LiBiO2 [P2_1/c], at 300 K by ML-r²SCAN => isotopically pure lattice thermal conductivity 2.4 W m⁻¹ K⁻¹
La2ZnTiO6 [R-3], at 300 K by ML-r²SCAN => isotopically pure lattice thermal conductivity 2.2 W m⁻¹ K⁻¹
Ba2Ca11Mg6Se3S16 [P-1] by ML-r2SCAN+rVV10 => lattice contribution to the thermal conductivity at room temperature (directional average, single isotope per element, r2SCAN + BTE) 3.0 W m⁻¹ K⁻¹
Hf3Be7Ga2SiN10 [Pna21], at 300 K by ML-r²SCAN => isotopically pure lattice thermal conductivity 10 W m⁻¹ K⁻¹
Rb2ScPuSe4 [P2/m] by ML-r2SCAN+rVV10 => lattice contribution to the thermal conductivity at room temperature (directional average, single isotope per element, r2SCAN + BTE) 2.3 W m⁻¹ K⁻¹
C17H14O [P-1], at 300 K by ML-r²SCAN => isotopically pure lattice thermal conductivity 1.7 W m⁻¹ K⁻¹
NiGeF4 [P-1], at 300 K by ML-r2SCAN+U => isotopically pure lattice thermal conductivity 1.6 W m⁻¹ K⁻¹
Rb2Te2 [P-62m], at 300 K by ML-r²SCAN => isotopically pure lattice thermal conductivity 0.6 W m⁻¹ K⁻¹
Cs3YAc2O6 [C2/m], at 300 K by ML-r²SCAN => isotopically pure lattice thermal conductivity 2.3 W m⁻¹ K⁻¹
MnZrF6 [R-3] by ML-r²SCAN => lattice contribution to the thermal conductivity at room temperature (directional average, single isotope per element, r2SCAN + BTE) 1.8 W m⁻¹ K⁻¹
InGa2Sb3 [Cc] by ML-r2SCAN+rVV10 => lattice contribution to the thermal conductivity at room temperature (directional average, single isotope per element, r2SCAN + BTE) 14 W m⁻¹ K⁻¹
Sc2Sb3P3N12 [R3], temperature: 300 by ML-r2SCAN+rVV10 => lattice contribution to the thermal conductivity at room temperature (directional average, single isotope per element, r2SCAN + BTE) 8 W m⁻¹ K⁻¹